Surrogate-model predictions for real and hypothetical materials.

glassy Ti$_{0.47}$Ta$_{0.39}$Zr$_{0.09}$Al$_{0.05}$O$_{2.17}$ was studied in ML-r2SCAN+rVV10 (remark: a learned potential made the glass), where its E$_{form}$ equals -3.20 eV per atom. Within ML-r2SCAN+rVV10, amorphous Al80As20 oxide (remark: a learned potential made the glass) is found to have an elastic modulus of 141 GPa. calcium fluoride (111) (fluorite type) with a rhenium (0001) overlayer was studied in ML-r2SCAN+rVV10 (remark: this method failed a lab check), where its work of separation (WoS) equals 0.53 J m⁻². Within ML-r2SCAN+rVV10, P63/mmc Mg(0001) on P-3m1 La2O3(0001), fit 3 (remark: this method failed a lab check) is found to have a work of interfacial separation of 0.68 J m⁻².